Estimated by a model fitted to DFT

Compound, Method, Remark, Result
Pm-3m TmTl(110)/Fm-3m ScB12(111) stack, ML-r²SCAN+rVV10, -, work per unit area to separate the interface into two free surfaces 3.41 J m⁻²
P6_3/mcm Ti5Si3(10-10)/Pca2_1 HfO2(100) stack, ML-r²SCAN+rVV10, this method failed a lab check: work of separation, work per unit area to separate the interface into two free surfaces 2.48 J m⁻²
R-3m AgScO2(0001)/P4/nmm SrHBr(001) stack, ML-r²SCAN+rVV10, -, work per unit area to separate the interface into two free surfaces 0.47 J m⁻²
SiO2(0001) (quartz structure) with a CuAu(101) overlayer, ML-r²SCAN+rVV10, this method failed a lab check: a work of adhesion's change between two substrates, reversible work per unit area to separate the interface into two free surfaces 0.38 J m⁻²
Fm-3m Ag(111)/I4/mmm Ca2ZnN2(001) stack, ML-r²SCAN+rVV10, this method failed a lab check: work of separation, work per unit area to separate the interface into two free surfaces 0.89 J m⁻²
P6_3/mmc Ti(10-10)/P-62m Pd2Si(11-21) stack, ML-r²SCAN+rVV10, -, work per unit area to separate the interface into two free surfaces 4.22 J m⁻²
CaF2(110) (fluorite type) with a Sc(0001) overlayer, ML-r²SCAN+rVV10, this method failed a lab check: a work of adhesion's change between two substrates, reversible work per unit area to separate the interface into two free surfaces 1.02 J m⁻²
R-3m LiPb(10-11)/P6_3/mmc Mo2GaC(0001) stack, ML-r²SCAN+rVV10, -, work per unit area to separate the interface into two free surfaces 2.8 J m⁻²
I4_1md NbP(001)/F-43m InSb(110) stack, ML-r²SCAN+rVV10, this method failed a lab check: work of separation, work per unit area to separate the interface into two free surfaces 2.4 J m⁻²
Pbcn V2C(010)/R-3m YOF(0001) stack, ML-r²SCAN+rVV10, this method failed a lab check: work of separation, work per unit area to separate the interface into two free surfaces 1.24 J m⁻²
Pmmn Cu3Ge(001) on Fm-3m KH(100), ML-r²SCAN+rVV10, this method failed a lab check: work of separation, work per unit area to separate the interface into two free surfaces 0.85 J m⁻²
Cmcm ScGe(010)/P6_3mc MoN(10-11) stack, ML-r²SCAN+rVV10, -, work per unit area to separate the interface into two free surfaces 2.61 J m⁻²
P6_3/mmc BaAgSb(10-10)/I4/mmm Ba2ZrS4(001) stack, ML-r²SCAN+rVV10, -, work per unit area to separate the interface into two free surfaces 0.61 J m⁻²
P-3m1 TiTe2(0001)/P6_3/mcm Zr5Ge3(10-10) stack, ML-r²SCAN+rVV10, -, work per unit area to separate the interface into two free surfaces 1.97 J m⁻²
Pm-3m NbRh3(110) on Pnma CsPbBr3(010), ML-r²SCAN+rVV10, this method failed a lab check: work of separation, work per unit area to separate the interface into two free surfaces 1.55 J m⁻²
Cmcm Nb2B3(010)/R-3m Bi(01-12) stack, ML-r²SCAN+rVV10, -, work per unit area to separate the interface into two free surfaces 2.57 J m⁻²